Source of all values: a machine-learned model estimating the named method's output, not calculations or measurements. Some random noise has been added.

In surrogate r2SCAN meta-GGA, the segregation energy (best interface site versus semiconductor bulk, negative values favour pile-up) associated with N occupying one Si site at the interface between ZrMo2 (relaxed from COD 1522745) and SiGe(001) (remark: an idealized interface) is -3.3 eV.
The binding energy (neutral defects, isolated defects minus complex) obtained with surrogate HSE06 hybrid DFT for V<sub>La</sub>–F<sub>i</sub> in A-lanthanum oxide is 0.49 eV.
What does surrogate HSE06 hybrid DFT give for the binding energy (positive if they attract) (between neutral defects) of Mn on Ti's site next to N on O's site in rutile TiO2 (P42/mnm)? 1.84 eV.
Note that the surrogate r2SCAN meta-GGA segregation energy (dopant energy at the best interface site minus that inside the semiconductor) for Te substituting for Si at the plane of contact between HfZn2 (relaxed from COD 7221109) and Si(110) (remark: an idealized interface) is -1.8 eV.
Q: What is the surrogate r2SCAN meta-GGA work of separation (relaxed separated slabs minus the joined interface, per unit area, with the impurity on its preferred side) for Al2SiO5(001) coated with W(110), with H at a dose of 1.1e15 cm^-2 at the boundary (remark: not checked against measurements)? A: 0.62 J m-2.
The total association energy (energy released when the vacancy and all dopants come together, all species neutral) obtained with surrogate HSE06 hybrid DFT for the vacancy-dopant cluster ZnSe3V in diamond-cubic Ge (Fd-3m) is 7.7 eV.
For Rh(001) on Ti2N(111) with C at a dose of 9.3e14 cm^-2 trapped beneath the film (remark: this method has passed no lab check, and failed one on pairs that react), the work of adhesion (energy per area to part the interface into relaxed surfaces, leaving the impurity where the energy is lower) expected from surrogate r2SCAN+rVV10 is 3.9 J m-2.
Surrogate HSE06 hybrid DFT predicts the binding energy of the complex (> 0 is attractive) for neutral pair from neutral constituents for Bi on Ge's site next to Mn on Ge's site in diamond-cubic Ge (Fd-3m) to be 1.2 eV.
